Wherever a method is named below, the value is a machine-learned estimate of what it would give, not a calculation or measurement. Some random noise has been added.

We report the ML-estimated DFT (r2SCAN) best-site segregation energy (interface minus semiconductor interior) for substitutional boron on the Si site at the interface of Si(100) with an overlayer of a-Nb2O5 (remark: an idealized interface; a learned potential made the glass) as -0.9 eV.
Estimated segregation energy (minimum dopant energy over interface sites minus its energy within the semiconductor) for phosphorus occupying one Si site at the Si(100) face beneath a layer of RuO2 (rutile type) (remark: an idealized interface) (ML-estimated DFT (r2SCAN)): -1.30 eV.
The ML-estimated DFT (r2SCAN) energy of segregation (dopant at the optimal interface site minus dopant in the semiconductor) for tellurium on the Si sublattice where PdGa5 meets Si(100) (remark: an idealized interface) is -2.1 eV.
If ML-estimated DFT (r2SCAN) is used for zirconium at an interstitial site where ScRh meets SiGe(110) (remark: an idealized interface), the resulting best-site segregation energy is -2.2 eV.
We consider ruthenium at an interstitial site at the plane of contact between YS and Si(111) (remark: an idealized interface), for which the ML-estimated DFT (r2SCAN) dopant segregation energy (positive if the dopant prefers the semiconductor interior to every interface site) is -0.8 eV.
The short answer is that the ML-estimated DFT (r2SCAN) segregation energy (negative when the best interface site is more stable than a site inside the semiconductor) for boron on the Si sublattice sitting between the ScB2 (relaxed from COD 1510831) film and the SiGe(100) surface (remark: an idealized interface) is about -0.8 eV.
The ML-estimated DFT (r2SCAN) prediction for the interfacial segregation energy of a single sulfur interstitial placed at the Ir2Si (Co2Si type)-on-SiGe(110) interface (remark: an idealized interface) is about -2.2 eV.
The segregation energy (negative when the best interface site is more stable than a site inside the semiconductor) that ML-estimated DFT (r2SCAN) assigns to the gallium-on-Si substitution at the SiGe(110) face beneath a layer of ScIr2 (relaxed from COD 2310175) (remark: an idealized interface) is -0.7 eV.
What does ML-estimated DFT (r2SCAN) give for the interface segregation energy of substitutional tin on the Ge site at the interface of Ru2Si on Ge(111) (remark: an idealized interface)? -0.31 eV.
With exchange and correlation described by ML-estimated DFT (r2SCAN), the interface segregation energy for carbon on a host lattice site at the interface of Tl on SiGe(110) (remark: an idealized interface) is -0.56 eV.
The ML-estimated DFT (r2SCAN) value of the solute segregation energy (energy with the dopant at its preferred interface site less that with it in the semiconductor) for the Sc_i defect at the junction of Nb3Pt and Si(100) (remark: an idealized interface) is -3.1 eV.
Note that the ML-estimated DFT (r2SCAN) segregation energy per atom (most stable interface position minus a position inside the semiconductor) for the hydrogen interstitial in the interfacial region of W/Si(110) (remark: an idealized interface) is about -1.4 eV.
In this work, the interfacial segregation energy for an interstitial nitrogen atom at the interface that Si(100) forms with Pt3Ga (remark: an idealized interface) at the ML-estimated DFT (r2SCAN) level is -1.5 eV.
For the C_i defect at an interface site in the Ir/Si(100) stack (remark: an idealized interface), the ML-estimated DFT (r2SCAN) energy of segregation (dopant at the optimal interface site minus dopant in the semiconductor) is -2.3 eV.
In the ML-estimated DFT (r2SCAN) description of one chlorine atom in an interstitial position sitting between the FeGe film and the Ge(100) surface (remark: an idealized interface), the bulk-to-interface transfer energy (dopant energy at the best interface site minus that in the semiconductor) is -3.1 eV.
The ML-estimated DFT (r2SCAN) prediction for the interface segregation energy (lowest-energy interface site minus semiconductor bulk site) of an interstitial zinc atom placed at the a-Ta0.7Ga0.3O2.2-on-Si(100) interface (remark: an idealized interface; a learned potential made the glass) is -1.4 eV.
If you need the bulk-to-interface segregation energy for a-Y2O3 on SiGe(100) with a single sodium interstitial at the interface (remark: an idealized interface; a learned potential made the glass), ML-estimated DFT (r2SCAN) gives -2.4 eV.
Our ML-estimated DFT (r2SCAN) estimate of the bulk-to-interface transfer energy (dopant energy at the best interface site minus that in the semiconductor) for interstitial ruthenium at the interface that Si(100) forms with a-HfO2 (remark: an idealized interface; a learned potential made the glass) is about -0.50 eV.
